Values estimated by a neural network for known or invented materials

β-In0.25Ga1.75O3/β-Al0.25In0.25Ga1.5O3 on β-Al1.5In0.5O3(001) by an ML model of a dielectric-dependent hybrid with spin–orbit coupling (remark: this method failed a lab check) -> electron barrier from the first layer into the second 0.2 eV
two-layer CrAsSe<sub>3</sub> slab by ML-r2SCAN+rVV10 (remark: this method failed a lab check) -> work of separation 0.31 J/m²
PbNa<sub>2</sub>GeO<sub>4</sub> (I-42m, #121) by ML-HSE06 -> predicted band gap 4.3 eV
CuAu(101) on a LaInO<sub>3</sub>(100) (orthorhombic perovskite structure) substrate by ML-r2SCAN+rVV10 with HSE06 band edges -> electron barrier 1.8 eV